Surrogate-model predictions

Crystal & Method & Remark & Ideal work of separation [J/m2] \\
\hline
NiSi(011) (MnP type) covered by Tl(0001) & ML-predicted r2SCAN+rVV10 & this method has passed no lab check, and failed one on pairs that react & 1.43 \\
PbTe(100) [Fm-3m] with an YMg(111) [Pm-3m] overlayer & ML-predicted r2SCAN+rVV10 & this method failed a lab check: work of separation & 1.88 \\
Pa-3 PdSb2(110) on Fm-3m NbN(100) & ML-predicted r2SCAN+rVV10 & - & 1.53 \\
KO(110) [Cmce] with a CdO(100) [Fm-3m] overlayer & ML-predicted r2SCAN+rVV10 & - & 0.66 \\
Pnma ThS2(001) on R-3m B(10-11) & ML-predicted r2SCAN+rVV10 & - & 1.93 \\
Ni(111) [Fm-3m] with a TiB2(0001) [P6/mmm] overlayer & ML-predicted r2SCAN+rVV10 & - & 5.81 \\
LiC(011) [Immm] with a TmIn3(100) [Pm-3m] overlayer & ML-predicted r2SCAN+rVV10 & this method failed a lab check: work of separation & 0.86 \\
P-6m2 NbN(10-10) on I4/mmm Sr2TiO4(001) & ML-predicted r2SCAN+rVV10 & this method failed a lab check: work of separation & 0.73 \\
AgTcO4(112) [I4_1/a] with a ZnTiO3(10-14) [R-3] overlayer & ML-predicted r2SCAN+rVV10 & - & 0.78 \\
SrZnF4(001) [I4_1/a] with an YSe(100) [Fm-3m] overlayer & ML-predicted r2SCAN+rVV10 & this method failed a lab check: work of separation & 0.93 \\
C(0001) [P6_3/mmc] with a Mo3B2(110) [P4/mbm] overlayer & ML-predicted r2SCAN+rVV10 & - & 1 \\
W(110) [Im-3m] with a FeB(210) [Pnma] overlayer & ML-predicted r2SCAN+rVV10 & - & 4.68 \\